Calculated results with some random noise added

* 4H-SiC, Mg_Si-P_C complex: approximate hybrid DFT (HSE06) (1+/2+) defect level below the bottom of the conduction band 2.49 eV
* Hf1 O4 Zr1 (space group Pc), La_Zr-N_O complex, ordered alloy: approximate hybrid DFT (HSE06) (remark: La_Zr–N_O(+4) has rearranged away from the named sites; La_Zr–N_O(+4) may not be converged) (2+/4+) defect level above the top of the valence band 1.05 eV
* wurtzite AlN, Ge_Al-S_N complex: approximate hybrid DFT (HSE06) complex binding energy (neutral defects, isolated defects minus complex) 2.2 eV
* zinc-blende ZnTe, diffusion of the Cu_Zn-Vac_Zn complex, q=-3: approximate DFT (r2SCAN) (remark: The guest and the vacancy have formal charges of one sign, so they may repel, and be kept together only by the definition) migration barrier in all three dimensions 1.03 eV
* α-Al2O3 (space group R-3c), C_Al-Ti_Al complex: approximate hybrid DFT (HSE06) (remark: C_Al–Ti_Al(0) has rearranged away from the named sites) complex binding energy (neutral defects, isolated defects minus complex) 1.18 eV
* HfSiO4 (space group I41/amd), F on O's site next to a vacancy of O: approximate hybrid DFT (HSE06) (1−/1+) defect level above the top of the valence band 5.08 eV
* monoclinic ZrO2 (space group P21/c), C_O-Si_Zr complex: approximate hybrid DFT (HSE06) (2+/3+) defect level above the top of the valence band 3.09 eV
* ferroelectric orthorhombic HfO2, C_O-Vac_O complex: approximate hybrid DFT (HSE06) complex binding energy (C_O[0] + Vac_O[2+] -> (C_O-Vac_O)[2+], isolated defects minus complex) 1.09 eV
* alpha-Ge, B_Ge-N_Ge complex: approximate hybrid DFT (HSE06) complex binding energy (EF at midgap, isolated defects minus complex) -0.07 eV
* romarchite (SnO), In_Sn-K_Sn complex: approximate hybrid DFT (HSE06) complex binding energy (In_Sn[1−] + K_Sn[1−] + 2 h⁺ -> (In_Sn-K_Sn)[0], isolated defects minus complex) 0.18 eV
* wurtzite GaN (space group P63mc), Vac_Ga-F_i complex: approximate hybrid DFT (HSE06) (remark: v_Ga–F_i can rearrange into a lower defect; F_i can rearrange into a lower defect) complex binding energy (Vac_Ga[0] + F_i[1−] -> (Vac_Ga-F_i)[1−], isolated defects minus complex) 1.92 eV
* cubic Sc2O3, Al_Sc-N_O complex: approximate hybrid DFT (HSE06) (remark: the host may rearrange around Al_Sc–N_O(+3)) complex binding energy (Al_Sc[0] + N_O[3+] -> (Al_Sc-N_O)[3+], isolated defects minus complex) 1.15 eV
* zinc-blende GaAs (space group F-43m), In_Ga-S_As complex: approximate hybrid DFT (HSE06) complex binding energy (EF at the VBM, isolated defects minus complex) 0.2 eV
* cubic Y2O3 (space group Ia-3), Zr_Y-Vac_Y complex: approximate hybrid DFT (HSE06) (remark: at or just beyond a band edge in HSE06) (3−/2−) defect level above the top of the valence band 5.87 eV
* Mg1 O1 (space group Fm-3m), B_Mg-Na_Mg complex: approximate hybrid DFT (HSE06) (1−/0) defect level above the top of the valence band 5.72 eV
* Ga1 In1 O4 Zn1 (space group P2/m), N_O-Sn_In complex, ordered alloy: approximate hybrid DFT (HSE06) (remark: N_O–Sn_In(+5) may not be converged; N_O(+4) may not be converged) complex binding energy (N_O[4+] + Sn_In[1+] -> (N_O-Sn_In)[5+], isolated defects minus complex) -1.34 eV